Machine-learning estimates (not simulated directly).

Formula	Space group	System	Functional	Remark	Result
Sn (100)/YF3 (111) interface	-	-	ML-r2SCAN+rVV10	this method failed a lab check	interfacial cleavage energy 0.35 J m⁻²
CrFe3Co4O12	P-62m	-	ML-r2SCAN+U	-	estimated band gap Eg 1.34 eV
PTi3Bi2	P6_3/mmc	V_Bi^0, Bi-rich	ML-r²SCAN	-	E_form 1.59 eV
LaPbSbO6	P312	at 300 K	ML-r²SCAN	-	lattice contribution to thermal conductivity in the isotopically pure limit 6.0 W/(m K)